Estimates for ideal, clean interfaces

[surrogate r2SCAN+rVV10] thallium(0001)/tin dioxide (110) (rutile type) stack (remark: this method failed a lab check: a work of adhesion's change between two substrates): ideal work of separation = 1.07 J m-2
[surrogate r2SCAN+rVV10] lithium(110) (Im-3m) grown on barium titanate (100) (P4mm) (remark: this method failed a lab check: work of separation): ideal work of separation = 1.9 J m-2